- MgHf6As4 [P-6m2]: ML-DFT-r2SCAN lateral contraction ratio ν 0.303
- MnZn2O3F [P4/nmm, no. 129]: ML-r2SCAN+U lateral contraction ratio ν 0.331
- Ru2Zn5N4 [P4/ncc, no. 130]: ML-DFT-r2SCAN lateral contraction ratio ν 0.333
- BeIrTi2 [F-43m, no. 216]: ML-DFT-r2SCAN lateral contraction ratio ν 0.375
- TiHf2S6 [C2/m, no. 12]: ML-r2SCAN+rVV10 lateral contraction ratio ν 0.233
- Cd2P3Pd2NO14 [P2_1/c, no. 14]: ML-DFT-r2SCAN lateral contraction ratio ν 0.310
- Ba3Bi4S6O3 [R-3c]: ML-r2SCAN+rVV10 lateral contraction ratio ν 0.298
- Y3ZnSn3 [C2/m]: ML-DFT-r2SCAN lateral contraction ratio ν 0.267
- V2CdK2O6Cl2 [Cm, no. 8]: ML-DFT-r2SCAN lateral contraction ratio ν 0.296
- PtScSi2 [Cmcm, no. 63]: ML-DFT-r2SCAN lateral contraction ratio ν 0.332
- ScZnSn [Pnma]: ML-DFT-r2SCAN lateral contraction ratio ν 0.291
- Sc4Ge2SeO [Pm]: ML-r2SCAN+rVV10 lateral contraction ratio ν 0.262
- Al2PdRh4Sc [P4/mmm, no. 123]: ML-DFT-r2SCAN lateral contraction ratio ν 0.317
- Bi12Mg4SrBa [Immm, no. 71]: ML-DFT-r2SCAN lateral contraction ratio ν 0.361
- ZnNa2Ge [Cmcm, no. 63]: ML-DFT-r2SCAN lateral contraction ratio ν 0.227
- Zn5CuPd6 [C2/m, no. 12]: ML-DFT-r2SCAN lateral contraction ratio ν 0.341
- BaY3Te2 [I4/mmm, no. 139]: ML-r2SCAN+rVV10 lateral contraction ratio ν 0.260
- AgTiGe2 [Pccm, no. 49]: ML-DFT-r2SCAN lateral contraction ratio ν 0.297
- BaMg2Ga6 [Immm]: ML-DFT-r2SCAN lateral contraction ratio ν 0.232
- Co2P3Si [P6_3/mmc, no. 194]: ML-DFT-r2SCAN lateral contraction ratio ν 0.272
- CaNH2Cl [Pmma, no. 51]: ML-r2SCAN+rVV10 lateral contraction ratio ν 0.297
- SnP4O12 [P2_1, no. 4]: ML-r2SCAN+U lateral contraction ratio ν 0.221
- Ta3NpNa4N8 [R-3m, no. 166]: ML-DFT-r2SCAN lateral contraction ratio ν 0.235
- AlAu4La [Cmmm, no. 65]: ML-DFT-r2SCAN lateral contraction ratio ν 0.363
- Pt8FeMgCaSe [F-43m, no. 216]: ML-DFT-r2SCAN lateral contraction ratio ν 0.344
- V6CrRu5 [Pbam]: ML-DFT-r2SCAN lateral contraction ratio ν 0.295
- Ge2PoF8 [P-1, no. 2]: ML-r2SCAN+U+rVV10 lateral contraction ratio ν 0.278
- Rh2Ga2In2CaSr [P6_3/mmc, no. 194]: ML-DFT-r2SCAN lateral contraction ratio ν 0.291
- Ga6CrV2 [P6/mmm, no. 191]: ML-DFT-r2SCAN lateral contraction ratio ν 0.216
- BaLaNiNbO6 [P1]: ML-r2SCAN+U lateral contraction ratio ν 0.298
- CeYSc2Al6 [I4mm]: ML-DFT-r2SCAN lateral contraction ratio ν 0.225
- In5Pd2Zr4 [P2/m, no. 10]: ML-DFT-r2SCAN lateral contraction ratio ν 0.288